{"formula": "Al0.9375In0.0625P/AlSb heterostructure on InAs(001)", "xc": "ML-HSE06 with spin–orbit coupling", "remark": "this method failed a lab check", "electron barrier from In0.0625Al0.9375P into AlSb [eV]": 0.91}
{"formula": "In0.25Al0.75P/GaAs on AlAs(001)", "xc": "ML-HSE06 with spin–orbit coupling", "remark": "this method failed a lab check", "electron barrier from In0.25Al0.75P into GaAs [eV]": 0.06}
{"formula": "Cd0.5Hg0.5Te/GaSb heterostructure on In0.5625Ga0.4375Sb(110)", "xc": "ML-HSE06 with spin–orbit coupling", "remark": "this method failed a lab check", "electron barrier from Hg0.5Cd0.5Te into GaSb [eV]": 0.01}
{"formula": "GaAs/In0.75Al0.25P0.3125Sb0.6875 heterostructure on GaAs(001)", "xc": "ML-HSE06 with spin–orbit coupling", "remark": "this method failed a lab check", "electron barrier from GaAs into In0.75Al0.25P0.3125Sb0.6875 [eV]": -0.09}
{"formula": "Ga0.1875In0.8125As/Al0.3125Ga0.6875As0.5625Sb0.4375 heterostructure on GaAs(001)", "xc": "ML-HSE06 with spin–orbit coupling", "remark": "this method failed a lab check", "electron barrier from In0.8125Ga0.1875As into Al0.3125Ga0.6875As0.5625Sb0.4375 [eV]": 0.90}
{"formula": "GaSb0.875As0.125/GaP heterostructure on InAs(110)", "xc": "ML-HSE06 with spin–orbit coupling", "remark": "this method failed a lab check", "electron barrier from GaAs0.125Sb0.875 into GaP [eV]": -0.57}
{"formula": "Al0.25Ga0.75N/In0.25Al0.75N on GaN(0001)", "xc": "ML-HSE06 with spin–orbit coupling", "remark": "this method failed a lab check", "electron barrier from Al0.25Ga0.75N into In0.25Al0.75N [eV]": -0.22}
{"formula": "Ga0.5In0.5As/CdTe0.3125S0.6875 heterostructure on In0.6875Al0.3125As(110)", "xc": "ML-HSE06 with spin–orbit coupling", "remark": "this method failed a lab check", "electron barrier from In0.5Ga0.5As into CdS0.6875Te0.3125 [eV]": 0.28}
{"formula": "GaAs0.375Sb0.625/GaAs0.3125Sb0.6875 on InP(001)", "xc": "ML-HSE06 with spin–orbit coupling", "remark": "this method failed a lab check", "electron barrier from GaAs0.375Sb0.625 into GaAs0.3125Sb0.6875 [eV]": 0.05}
{"formula": "Al0.3125In0.6875As/AlAs0.3125P0.1875Sb0.5 heterostructure on GaAs(001)", "xc": "ML-HSE06 with spin–orbit coupling", "remark": "this method failed a lab check", "electron barrier from In0.6875Al0.3125As into AlAs0.3125P0.1875Sb0.5 [eV]": 0.19}
{"formula": "Al0.8125In0.1875Sb/In0.75Al0.25As0.0625Sb0.9375 heterostructure on InP(110)", "xc": "ML-HSE06 with spin–orbit coupling", "remark": "this method failed a lab check", "electron barrier from In0.1875Al0.8125Sb into In0.75Al0.25As0.0625Sb0.9375 [eV]": -0.21}
{"formula": "In0.375Al0.125Ga0.5As0.8125P0.1875/MgTe0.6875Se0.3125 heterostructure on InP(110)", "xc": "ML-HSE06 with spin–orbit coupling", "remark": "this method failed a lab check", "electron barrier from In0.375Al0.125Ga0.5As0.8125P0.1875 into MgSe0.3125Te0.6875 [eV]": 0.92}
{"formula": "In0.125Ga0.875As0.625P0.375/In0.0625Al0.9375As0.4375P0.5625 heterostructure on InP(001)", "xc": "ML-HSE06 with spin–orbit coupling", "remark": "this method failed a lab check", "electron barrier from In0.125Ga0.875As0.625P0.375 into In0.0625Al0.9375As0.4375P0.5625 [eV]": 0.12}
{"formula": "GaSb0.0625P0.9375/ZnS heterostructure on GaAs(001)", "xc": "ML-HSE06 with spin–orbit coupling", "remark": "this method failed a lab check", "electron barrier from GaP0.9375Sb0.0625 into ZnS [eV]": 0.06}
{"formula": "AlSb0.4375As0.5625/Ga0.3125Al0.6875Sb heterostructure on InP(001)", "xc": "ML-HSE06 with spin–orbit coupling", "remark": "this method failed a lab check", "electron barrier from AlAs0.5625Sb0.4375 into Al0.6875Ga0.3125Sb [eV]": 0.08}
{"formula": "GaSb0.3125As0.6875/In0.25Al0.125Ga0.625As heterostructure on InAs(001)", "xc": "ML-HSE06 with spin–orbit coupling", "remark": "this method failed a lab check", "electron barrier from GaAs0.6875Sb0.3125 into In0.25Al0.125Ga0.625As [eV]": -0.05}
{"formula": "GaSb0.8125As0.1875/AlAs heterostructure on Si0.75Ge0.25(110)", "xc": "ML-HSE06 with spin–orbit coupling", "remark": "this method failed a lab check", "electron barrier from GaAs0.1875Sb0.8125 into AlAs [eV]": 0.04}
{"formula": "Ga0.875Al0.125Sb/GaSb heterostructure on In0.875Al0.125As(001)", "xc": "ML-HSE06 with spin–orbit coupling", "remark": "this method failed a lab check", "electron barrier from Al0.125Ga0.875Sb into GaSb [eV]": -0.07}
{"formula": "AlSb0.4375P0.5625/HgS heterostructure on GaAs(110)", "xc": "ML-HSE06 with spin–orbit coupling", "remark": "this method failed a lab check", "electron barrier from AlP0.5625Sb0.4375 into HgS [eV]": -1.00}
{"formula": "Cd0.6875Zn0.3125Se/In0.75Al0.25As0.6875P0.3125 heterostructure on GaSb(110)", "xc": "ML-HSE06 with spin–orbit coupling", "remark": "this method failed a lab check", "electron barrier from Zn0.3125Cd0.6875Se into In0.75Al0.25As0.6875P0.3125 [eV]": -0.02}
{"formula": "GaSb0.9375As0.0625/GaSb heterostructure on In0.625Al0.375As(001)", "xc": "ML-HSE06 with spin–orbit coupling", "remark": "this method failed a lab check", "electron barrier from GaAs0.0625Sb0.9375 into GaSb [eV]": 0.08}
{"formula": "GaAs/InAs heterostructure on InAs(110)", "xc": "ML-HSE06 with spin–orbit coupling", "remark": "this method failed a lab check", "electron barrier from GaAs into InAs [eV]": 0.04}
{"formula": "MgSe0.6875S0.3125/Ga0.5In0.5As heterostructure on In0.25Ga0.75As(001)", "xc": "ML-HSE06 with spin–orbit coupling", "remark": "this method failed a lab check", "electron barrier from MgS0.3125Se0.6875 into In0.5Ga0.5As [eV]": -0.91}
{"formula": "Ga0.625Al0.375N/Zn0.75Mg0.25O heterostructure on ZnO(0001)", "xc": "ML-HSE06 with spin–orbit coupling", "remark": "this method failed a lab check", "electron barrier from Al0.375Ga0.625N into Mg0.25Zn0.75O [eV]": -0.41}
{"formula": "Ga0.8125Al0.1875As/Al0.625In0.375P heterostructure on Si0.25Ge0.75(001)", "xc": "ML-HSE06 with spin–orbit coupling", "remark": "this method failed a lab check", "electron barrier from Al0.1875Ga0.8125As into In0.375Al0.625P [eV]": -0.13}
{"formula": "InAs/In0.875Ga0.125As0.5P0.5 heterostructure on InP(001)", "xc": "ML-HSE06 with spin–orbit coupling", "remark": "this method failed a lab check", "electron barrier from InAs into In0.875Ga0.125As0.5P0.5 [eV]": 0.26}
{"formula": "In0.1875Ga0.8125As0.6875Sb0.3125/GaAs0.4375Sb0.5625 on ZnSe(001)", "xc": "ML-HSE06 with spin–orbit coupling", "remark": "this method failed a lab check", "electron barrier from In0.1875Ga0.8125As0.6875Sb0.3125 into GaAs0.4375Sb0.5625 [eV]": 0.27}
{"formula": "GaSb/InP0.625As0.375 heterostructure on InP(001)", "xc": "ML-HSE06 with spin–orbit coupling", "remark": "this method failed a lab check", "electron barrier from GaSb into InAs0.375P0.625 [eV]": -0.73}
{"formula": "Si0.8125Ge0.0625Sn0.125/AlAs0.5625P0.4375 on Si0.375Ge0.625(001)", "xc": "ML-HSE06 with spin–orbit coupling", "remark": "this method failed a lab check", "electron barrier from Si0.8125Ge0.0625Sn0.125 into AlAs0.5625P0.4375 [eV]": 0.05}
{"formula": "Ga0.1875In0.8125As/AlSb heterostructure on InAs(001)", "xc": "ML-HSE06 with spin–orbit coupling", "remark": "this method failed a lab check", "electron barrier from In0.8125Ga0.1875As into AlSb [eV]": 1.35}
{"formula": "Ga0.1875In0.8125As/GaP heterostructure on InP(001)", "xc": "ML-HSE06 with spin–orbit coupling", "remark": "this method failed a lab check", "electron barrier from In0.8125Ga0.1875As into GaP [eV]": 0.47}
{"formula": "AlAs/Ga0.6875Al0.3125As heterostructure on In0.125Ga0.875P(110)", "xc": "ML-HSE06 with spin–orbit coupling", "remark": "this method failed a lab check", "electron barrier from AlAs into Al0.3125Ga0.6875As [eV]": 0.38}